# Neural-network predictions for possibly hypothetical materials

Crystal & Space group & Method & Predicted bandgap [eV] \\
\hline
Na2CuSb & P-3m1 & ML-DFT (r2SCAN) & 0.24 \\
Sc2HfGaO & P4/mmm & ML-DFT (r2SCAN) & 0.00 \\
MoFe2MnS3 & P3 & ML-r2SCAN+rVV10 & 0.00 \\
Ca8Sc32Zn7Ru & P4/mmm & ML-DFT (r2SCAN) & 0.00 \\
CaSrCu & C2/m & ML-r2SCAN+rVV10 & 0.00 \\
LaScCu2Ge2 & P-3m1 & ML-DFT (r2SCAN) & 0.00 \\
Y2TaC2 & C2/c & ML-DFT (r2SCAN) & 0.00 \\
Li4PbIrO6 & P-1 & ML-DFT (r2SCAN) & 0.21 \\
SrGaUO5 & Fd-3m & ML-r2SCAN+U & 2.57 \\
Gd4Hf2Fe3B7 & C2 & ML-DFT (r2SCAN) & 0.00 \\
SrCu3Sb2 & C2/m & ML-r2SCAN+rVV10 & 0.00 \\
GdCrOSe2 & C2/m & ML-DFT (r2SCAN) & 0.14 \\